Estimates, from a fitted model

For each compound: ML-estimated characteristic Debye temperature [K]; ML-estimated volume per atom [Å^3]; ML-estimated formation enthalpy [eV/atom]; ML-estimated highest optical mode frequency [meV]
Ba2LiGaSi2 = 271, 26.8, -0.48, 47.2
Ni2CuEu2P2O2 = 286, 14.57, -1.60, 60.6
Ru2Ba3O7 = 349, 14.72, -2.26, 81.2
La0.6Eu0.4Pd3S4 (space group Pm-3n) = 270, 18.83, -1.03, 45.7
CsSi2N3 = 566, 13.63, -1.20, 127
LuAg2 = 232, 20.1, -0.29, 19.4
PbIn = 100, 28.3, -0.04, 10.3
SiTeS = 165, 29.0, -0.48, 69.4
InSb3 = 175, 28.8, -0.06, 18.3
GaZnKF6 = 359, 13.51, -2.93, 74.9
GaRb6Sb2As = 139, 39.9, -0.55, 27.9
Hf2.34Ni2Sn0.66 (space group P42/mnm) = 297, 16.99, -0.57, 31.5
Pd0.9Zn0.1 = 279, 14.71, -0.14, 26.3
Pd3In (space group P6_3/mmc) = 266, 15.73, -0.49, 25.0
VCoSiNi (space group F-43m) = 392, 11.50, -0.46, 39.8
TaYSbO = 249, 18.45, -1.82, 58.5
Ga2RhY = 296, 18.07, -0.84, 30.7
Ir3TmSi2 = 342, 15.46, -0.96, 56.8
La3Fe5O12 = 460, 12.91, -2.56, 90.4
Zr0.99Fe0.01Sn2 = 303, 22.5, -0.53, 25.3
SnAl5Cs5 = 156, 38.4, -0.22, 40.8
Ru3B = 439, 11.75, -0.13, 70.6
NaBi2 = 123, 31.0, -0.24, 15.6
PtSb1.49Sn0.51 = 250, 22.7, -0.49, 24.4